At the ML-r²SCAN+rVV10 level, the MoSi₂(101)–Ca(001) interface (remark: this method failed a lab check) shows a work of separation of 2.31 J/m².
At the ML-r²SCAN+rVV10 level, the Si-terminated W₅Si₃(110)–Rh(001) interface (remark: this method failed a lab check) shows a work of separation of 4.88 J/m².
At the ML-r²SCAN+rVV10 level, Pb(111) on OsB2(210) (ruthenium diboride structure) (remark: this method failed a lab check) shows a work of separation of 1.60 J/m².
At the ML-r²SCAN+rVV10 level, the Al-terminated LiAlO₂(101)–Ag(111) interface (remark: this method failed a lab check) shows a work of separation of 0.94 J/m².
According to ML-r²SCAN+rVV10, In(101) on GeO2(100) (rutile structure) (remark: this method failed a lab check) has a work of separation of 0.50 J/m².
At the ML-r²SCAN+rVV10 level, the MgF₂(110)–Cr(110) interface (remark: this method failed a lab check) shows a work of separation of 0.81 J/m².
According to ML-r²SCAN+rVV10, the LaAlO₃(112̄0)–Sn(100) interface (remark: this method failed a lab check) has a work of separation of 0.75 J/m².
At the ML-r²SCAN+rVV10 level, the Hf-terminated SrHfO₃(101)–La(001) interface (remark: this method failed a lab check) shows a work of separation of 1.69 J/m².
At the ML-r²SCAN+rVV10 level, the Mo₂C(111)–Ti(0001) interface (remark: this method failed a lab check) shows a work of separation of 4.79 J/m².
At the ML-r²SCAN+rVV10 level, the SrF₂(111)–Mg(0001) interface (remark: this method failed a lab check) shows a work of separation of 0.35 J/m².
At the ML-r²SCAN+rVV10 level, the TaSi₂(101̄1)–Pt(001) interface (remark: this method failed a lab check) shows a work of separation of 4.90 J/m².
According to ML-r²SCAN+rVV10, the Pd-terminated PdCoO₂(0001)–Zn(0001) interface (remark: this method failed a lab check) has a work of separation of 3.72 J/m².
According to ML-r²SCAN+rVV10, the BaWO₄(001)–Rh(001) interface (remark: this method failed a lab check) has a work of separation of 0.98 J/m².
At the ML-r²SCAN+rVV10 level, the ZnGa₂O₄(001)–AgMg(110) interface (remark: this method failed a lab check) shows a work of separation of 1.52 J/m².
According to ML-r²SCAN+rVV10, the Ti-terminated Ti₂AlC(0001)–Ir(001) interface (remark: this method failed a lab check) has a work of separation of 6.59 J/m².
At the ML-r²SCAN+rVV10 level, the NiGe(011)–Cu₃Au(111) interface (remark: this method failed a lab check) shows a work of separation of 2.34 J/m².
According to ML-r²SCAN+rVV10, the C49-type TiSi₂(010)–Pd(111) interface (remark: this method failed a lab check) has a work of separation of 4.34 J/m².
According to ML-r²SCAN+rVV10, the Ta-terminated Ta₂AlC(0001)–Al(111) interface (remark: this method failed a lab check) has a work of separation of 4.09 J/m².
At the ML-r²SCAN+rVV10 level, the SrMoO₄(001)–Ni(111) interface (remark: this method failed a lab check) shows a work of separation of 0.89 J/m².
According to ML-r²SCAN+rVV10, the NaCl(110)–AgMg(110) interface (remark: this method failed a lab check) has a work of separation of 0.44 J/m².
According to ML-r²SCAN+rVV10, the ZnWO₄(010)–AgMg(110) interface (remark: this method failed a lab check) has a work of separation of 1.01 J/m².
According to ML-r²SCAN+rVV10, the Mg-terminated MgB₂(0001)–Pt₃Sn(111) interface (remark: this method failed a lab check) has a work of separation of 3.47 J/m².
According to ML-r²SCAN+rVV10, the LaOBr(001)–TiN(001) interface (remark: this method failed a lab check) has a work of separation of 0.32 J/m².
At the ML-r²SCAN+rVV10 level, Tl(0001) on ZnAl2O4(001) (spinel structure) (remark: this method failed a lab check) shows a work of separation of 0.49 J/m².